Surrogate-model predictions

At the ML-estimated HSE06 level, W on Hf's site next to interstitial Mn in monoclinic HfO2 (P21/c) (remark: shallow levels aren't counted) shows a transition level above valence band (+4/+3) of 2.04 eV. At the ML-predicted HSE06 level, the chromium–scandium complex ($\mathrm{Cr_{i}}$–$\mathrm{Sc_{Ga}}$) in GaN (remark: shallow levels aren't counted) shows a transition level above valence band (+3/+2) of 0.56 eV.